Rough figures, taken from calculations and perturbed at random

Within approximate HSE06, a single Al vacancy as a nearest neighbour of Ca occupying one Al site in alpha-Al2O3 (remark: Ca_Al–v_Al can rearrange into a lower defect) is found to have a (-2/-3) level measured from the valence band maximum of 2.28 eV.